{"formula": "Li3Ba2VP4", "sg": "C2/c", "xc": "ML-HSE06", "E_f [eV/atom]": -1.0}
{"formula": "Ba3MgPa2N6", "sg": "C2/m", "xc": "ML-r2SCAN", "CBM effective mass [m_e]": 0.6}
{"formula": "PdGe11O24", "sg": "C2/c", "case": "temperature: 300", "xc": "ML-r2SCAN", "κL (avg., isotopically pure, 300 K, r2SCAN-BTE) [W m-1 K-1]": 29}
{"formula": "stack of two TiVSe4 monolayers", "xc": "ML-r2SCAN+rVV10", "remark": "this method failed a lab check", "work of separation W_sep [J/m²]": 0.35}